Neural-network predictions (not calculations)

Within ML-r2SCAN+rVV10 with HSE06 band edges, Pm-3m BaZrO3(100) on P21/c HfO2(11-1) is found to have an Ev(BaZrO₃) - Ev(HfO₂) of 0.28 eV.

Within ML-r2SCAN+rVV10 with HSE06 band edges, Pm-3m RbMnF3(100) on F-43m CdSe(100) is found to have an Ev(RbMnF₃) - Ev(CdSe) of -0.92 eV.

Within ML-r2SCAN+rVV10 with HSE06 band edges, SrF₂(111) on top of YPO₄(100) is found to have an Ev(SrF₂) - Ev(YPO₄) of -1.39 eV.

BaTiF₆(112̄0) on top of ScNiSb(110) was studied in ML-r2SCAN+rVV10 with HSE06 band edges, where its Ev(BaTiF₆) - Ev(ScNiSb) equals -6.29 eV.

CuBS₂(110) on top of CuGaTe₂(110) was studied in ML-r2SCAN+rVV10 with HSE06 band edges, where its Ev(CuBS₂) - Ev(CuGaTe₂) equals -0.96 eV.

Within ML-r2SCAN+rVV10 with HSE06 band edges, CaCrO₄(101) on top of AgGaS₂(101) is found to have an Ev(CaCrO₄) - Ev(AgGaS₂) of -2.42 eV.

Within ML-r2SCAN+rVV10 with HSE06 band edges, Zn₂SnO₄(100) [spinel (110)] on top of Ca₂ZnN₂(001) is found to have an Ev(Zn₂SnO₄) - Ev(Ca₂ZnN₂) of -2.36 eV.

AgAlS₂(101) on top of BiOCl(001) was studied in ML-r2SCAN+rVV10 with HSE06 band edges, where its Ev(AgAlS₂) - Ev(BiOCl) equals 2.19 eV.

I4/mmm SrO2(001) on Fd-3m La2Hf2O7(110) was studied in ML-r2SCAN+rVV10 with HSE06 band edges, where its Ev(SrO₂) - Ev(La₂Hf₂O₇) equals 0.58 eV.

Within ML-r2SCAN+rVV10 with HSE06 band edges, RuSb₂(110) on top of SnO₂(110) is found to have an Ev(RuSb₂) - Ev(SnO₂) of 2.59 eV.

P4mm PbTiO3(100) on F-43m CdTe(110) was studied in ML-r2SCAN+rVV10 with HSE06 band edges, where its Ev(PbTiO₃) - Ev(CdTe) equals -1.35 eV.

Within ML-r2SCAN+rVV10 with HSE06 band edges, HfSe₂(0001) on top of GaAs(110) is found to have an Ev(HfSe₂) - Ev(GaAs) of -0.61 eV.

SnF₃(100) on top of Si₂CN₄(100) was studied in ML-r2SCAN+rVV10 with HSE06 band edges, where its Ev(SnF₃) - Ev(Si₂CN₄) equals -0.44 eV.

Within ML-r2SCAN+rVV10 with HSE06 band edges, R-3m LaCuO2(01-12) on Pnma LaYO3(100) is found to have an Ev(LaCuO₂) - Ev(LaYO₃) of 1.00 eV.

Within ML-r2SCAN+rVV10 with HSE06 band edges, R-3m B6As(10-11) on Fm-3m PtO(100) is found to have an Ev(B₆As) - Ev(PtO) of -0.77 eV.

Within ML-r2SCAN+rVV10 with HSE06 band edges, B(112̄0) on top of Tm₂O₂S(0001) (remark: 4f levels left out) is found to have an Ev(B) - Ev(Tm₂O₂S) of 3.16 eV.

Li₂Se(111) on top of ZnP₂(001) was studied in ML-r2SCAN+rVV10 with HSE06 band edges, where its Ev(Li₂Se) - Ev(ZnP₂) equals -0.83 eV.

SrF₂(110) on top of MgO(100) was studied in ML-r2SCAN+rVV10 with HSE06 band edges, where its Ev(SrF₂) - Ev(MgO) equals -3.36 eV.

Within ML-r2SCAN+rVV10 with HSE06 band edges, Y₂SiO₅(101̄) on top of InNbO₄(110), fit 2 is found to have an Ev(Y₂SiO₅) - Ev(InNbO₄) of 0.08 eV.

Fd-3m ZnGa2O4(100) on Fd-3m La2Zr2O7(110), fit 2 was studied in ML-r2SCAN+rVV10 with HSE06 band edges, where its Ev(ZnGa₂O₄) - Ev(La₂Zr₂O₇) equals -0.99 eV.

KCl(100) on top of TiO₂(100) (P4₂/mnm), fit 2 was studied in ML-r2SCAN+rVV10 with HSE06 band edges, where its Ev(KCl) - Ev(TiO₂) equals 0.61 eV.

Within ML-r2SCAN+rVV10 with HSE06 band edges, BaNiF₆(101̄0) on top of Ba₃V₂O₈(0001) is found to have an Ev(BaNiF₆) - Ev(Ba₃V₂O₈) of -2.92 eV.

SrP(101̄0) on top of t-HfO₂(101) was studied in ML-r2SCAN+rVV10 with HSE06 band edges, where its Ev(SrP) - Ev(HfO₂) equals 3.92 eV.

Te(101̄0) on top of SrCaSn(001) was studied in ML-r2SCAN+rVV10 with HSE06 band edges, where its Ev(Te) - Ev(SrCaSn) equals -0.26 eV.